Ca0.75Sr0.25Cd2As2 (space group #164) — ML-estimated band gap: 1.26 eV